Estimated by a model fitted to DFT

{"formula": "c-BAs", "case": "Zn on B's site next to interstitial Cr", "xc": "ML-predicted HSE06", "association energy for Zn_B(-1) + Cr_i(+1) → Zn_B–Cr_i(0) [eV]": 0.84}
{"formula": "hexagonal La2O3", "case": "Ge_La-K_i complex", "xc": "ML-estimated HSE06", "energy lowering upon pairing, Ge_La(+1) + K_i(+1) → Ge_La–K_i(+2) [eV]": 0.43}